{"formula": "Gd3Si5 on GaN(10-10)", "xc": "ML-r²SCAN with HSE06 band edges", "remark": "this method failed a lab check; 4f levels left out", "Schottky barrier Φn [eV]": 0.74}